# Values estimated by a neural network for known or invented materials (not first-principles results)

## K3BiCl6 (space group P-1, no. 2), (10-1) slab, from the bulk band edges
ML-HSE06 results
ionization potential: 6.8 eV

## amorphous Zr30Cu29La41
ML-r²SCAN results
remark: a learned potential made the glass
mass density ρ_m: 6.7 g/cm³

## ScZr3BN3 (space group Pm-3m, no. 221)
ML-r²SCAN results
estimated band gap: 0.0 eV

## La4RuPt3 (space group Pmm2, no. 25)
ML-r²SCAN results
plasma frequency: 4.0 eV

## Sm5Hf3Se7S3 (space group Pmm2, no. 25)
ML-r²SCAN results
remark: 4f levels left out
estimated band gap: 0.0 eV

## CdO(100) on CaCN2(01-12)
ML-r²SCAN+rVV10 results
remark: this method failed a lab check
interface separation energy: 0.8 J/m^2

## Ca2Mg6Si3GeSe12S4 (space group P-1)
ML-r²SCAN+rVV10 results
CBM effective mass: 0.7 m₀

## melt-quenched amorphous Si32S22Se46
an ML model of a learned potential results
ρ_mass: 2.6 g/cm³